Mg<sub>2</sub>AgZn in P2<sub>1</sub>/m was studied in ML-r²SCAN, where its reflectivity for light of wavelength 450 nm equals 79.5 %.